Compound	Space group	Case	Theory	Remark	Result
SbSF(100) surface	Pnma	from the bulk band edges	ML-hybrid DFT (HSE06)	-	ionization potential 5.86 eV
Zr(TeO3)2	Pa-3	-	ML-r2SCAN+rVV10	-	hole mass 6.1 m_e
Dy2Nb6CuAs2S7	R-3m	-	ML-DFT (r2SCAN)	-	plasma frequency 2.25 eV
SrHfF6 (strontium hafnium fluoride)	Fm-3m	-	ML-hybrid DFT (HSE06)	-	electronic permittivity 1.86
AgNb3Mo2O14 (silver niobium molybdenum oxide)	R32	(0001) surface	ML-DFT (r2SCAN)	-	ionization potential 7.70 eV
AgGa4P3Se2	P2	Ga on P's site	ML-r2SCAN+rVV10 with HSE06 band edges	further charges may be stable	transition level above valence band (0/-1) 0.48 eV
amorphous In2O3–SnO2–SiO2 (33.3 mol% In2O3, 50.7 mol% SnO2, 16 mol% SiO2)	-	-	ML-r2SCAN+rVV10	a learned potential made the glass	density 6.26 g/cm³
CaYCr2O8 (calcium yttrium chromium oxide)	F222	-	ML-r2SCAN+U	-	predicted band gap 0.11 eV